Surrogate-model predictions for known or invented materials.

| crystal | space group | case | method | remark | result |
|---|---|---|---|---|---|
| MgCu$_{2}$/boron arsenide (110) metal-semiconductor junction | - | - | ML-r2SCAN with HSE06 band edges | this method failed a lab check | n-type barrier height 1.54 eV |
| In0.25Ga0.75Sb/Al0.5Ga0.5Sb on InP(001) | - | - | ML-HSE06 + spin-orbit coupling | this method failed a lab check | conduction band offset ΔE$_{c}$ (positive if lower in In$_{0.25}$Ga$_{0.75}$Sb) 0.16 eV |
| Sc2CuSb4 | P-4m2 | - | ML-DFT (r2SCAN) | - | E$_{f}$ -0.57 eV per atom |
| RbVO3 | P-1 | (010) surface | ML-DFT (r2SCAN) | - | surface energy σ 0.23 J/m2 |